Rough figures, taken from calculations and perturbed at random

Crystal  Symmetry  Case  Theory  Remark  Result
GeO2 (germanium oxide)  No. 152  H_i migration, α-quartz, singly positive  approximate r²SCAN  -  ΔEm for 3D migration 0.07 eV
InP  F-43m  Al migration by the vacancy mechanism, zinc-blende, on In's site, paired with a vacancy of In, charge -3  approximate r²SCAN  -  ΔEm for 3D migration 2 eV
LaAlO3 (lanthanum aluminum oxide)  No. 167  vacancy-mediated F diffusion on the O sublattice, rhombohedral, singly positive  approximate r²SCAN  At the highest saddle the closed shell isn't the lowest electronic state  ΔEm for 3D migration 2.98 eV
TiO2 (titania)  No. 136  C_i migration, rutile, net charge +4  approximate HSE06  -  migration energy (Em) parallel to [0 0 1] 1.41 eV
SiC (carborundum)  No. 216  Sn_i migration, 3C, doubly positive  approximate HSE06  The final single points moved r2SCAN's barrier by +0.29 eV, so it depends on the k-points, or on which electronic state a run finds; In r2SCAN another form that isn't compact lies up to 0.3 eV below the one that the barrier counts from; At the lowest form or the saddle a carrier is only weakly bound, and spreads over much of the supercell; At the highest saddle the closed shell isn't the lowest electronic state  ΔEm for 3D migration 3.41 eV
C  Fd-3m  Ca migration by the interstitial mechanism, diamond-cubic, charge +2, unpaired electrons: 2  approximate HSE06  In r2SCAN a form with the displaced host atom further from the guest, or the host further rearranged, lies up to 0.6 eV below the lowest compact form; If the spin changes on the way, to 0 unpaired electrons, the barrier in r2SCAN could be as low as 2.29 eV, or lower if opposite spins part; If the spin changes on the way, to 0 unpaired electrons, the barrier in HSE06 could be as low as 2.50 eV, or lower if opposite spins part  ΔEm for 3D migration 2.73 eV
SrTiO3 (strontium titanium oxide)  No. 140  vacancy-mediated Cl diffusion on the O sublattice, tetragonal, triply positive  approximate r²SCAN  The guest and the vacancy have formal charges of one sign, so they may repel, and be kept together only by the definition  ΔEm for 3D migration 0.32 eV
BN (boron nitride)  No. 216  In_i migration, zinc-blende, singly positive  approximate r²SCAN  -  ΔEm for 3D migration 6.39 eV
Al2O3 (aluminium oxide)  No. 12  Cl_i migration, θ-phase, singly positive  approximate HSE06  -  migration energy (Em) parallel to [0 1 0] 0.3 eV
AlN (aluminium nitride)  No. 186  vacancy-mediated In diffusion on the Al sublattice, wurtzite, triply negative  approximate r²SCAN  -  migration barrier within the (0 0 1) plane 2.53 eV